amorphous zirconium titanium magnesium oxynitride (Zr<sub>0.63</sub>Ti<sub>0.23</sub>Mg<sub>0.14</sub>O<sub>0.46</sub>N<sub>0.933</sub>) by ML-r2SCAN+rVV10 (remark: a learned potential made the glass) -> formation energy -2.2 eV/atom
Ti<sub>9</sub>Se<sub>2</sub> (010) contact to rhombohedral MoS<sub>2</sub> (0001) by ML-r2SCAN+rVV10 with HSE06 band edges (remark: this method failed a lab check) -> electron barrier 0.5 eV